# Values estimated by a neural network for possibly hypothetical materials (not calculations)

[ML-r2SCAN+rVV10 with HSE06 band edges] rhombohedral KErS2 (10-14) contacted by hexagonal TaB2 (0001) (remark: this method failed a lab check; 4f levels left out): Schottky barrier to the conduction band = 0.52 eV
[ML-r2SCAN] Ca3Th3Sb3Te2Ir7 (211) surface (P-43m): surface energy per unit area = 1.00 J m⁻²